Estimated by a model fitted to DFT

zinc-blende ZnS (F-43m), Ag on Zn's site next to In on Zn's site | estimated HSE06 (remark: shallow levels aren't counted) | +1/0 thermodynamic level (from VBM): 0.26 eV